Values estimated by a neural network for possibly hypothetical materials.

RuTeSe in C2; ML-r²SCAN; maximum longitudinal piezoelectric stress coefficient: 0.27 C/m²
SrTiMoO6 in P312; ML-r²SCAN and HSE06; maximum longitudinal piezoelectric stress coefficient: 0.25 C/m²
Sr3Ga3Ge2NbO14 in P321; ML-r²SCAN; maximum longitudinal piezoelectric stress coefficient: 0.37 C/m²
Ag3SiF7 in Cm; ML-r²SCAN; maximum longitudinal piezoelectric stress coefficient: 0.80 C/m²